Within ML-r2SCAN+rVV10, amorphous Al66Fe25Hf9 oxynitride with 50% N (remark: a learned potential made the glass) is found to have an E-modulus of 171 GPa. melt-quenched amorphous In<sub>0.67</sub>Zn<sub>0.2</sub>W<sub>0.09</sub>Hf<sub>0.04</sub>O<sub>1.56</sub> was studied in ML-r2SCAN+rVV10 (remark: a learned potential made the glass), where its E-modulus equals 101 GPa. a-Fe<sub>0.74</sub>Si<sub>0.13</sub>Cu<sub>0.07</sub>Ni<sub>0.06</sub> was studied in ML-DFT-r2SCAN (remark: a learned potential made the glass; the modulus is about 15% above a fully relaxed glass's), where its E-modulus equals 146 GPa. Within ML-DFT-r2SCAN, melt-quenched amorphous O<sub>0.75</sub>B<sub>0.14</sub>Cr<sub>0.11</sub> (remark: a learned potential made the glass; the modulus is about 15% above a fully relaxed glass's) is found to have an E-modulus of 39 GPa.